| compound | symmetry | functional | energy offset of the next same-spin conduction band [eV] |
|---|---|---|---|
| Li2MnCl4 | Pm | ML-r2SCAN+U+rVV10 | 0.04 |
| Tl2VF6 | Fm-3m | ML-r2SCAN+U | 0.00 |
| K2PbPuS4 | P2/m | ML-r2SCAN+rVV10 | 0.05 |
| Na3Li3MnBr8 | R-3m | ML-r2SCAN+U | 0.05 |